{"formula": "Zr3NiPtAuAl3", "sg": "#174", "xc": "ML-r2SCAN", "bulk modulus [GPa]": 152}
{"formula": "Ti3IrPtIn3", "sg": "P-6", "xc": "ML-r2SCAN", "bulk modulus [GPa]": 136}